BeSrSe2 in Im-3m, no. 229 by ML-r2SCAN meta-GGA -> formation energy from the elements -1.38 eV per atom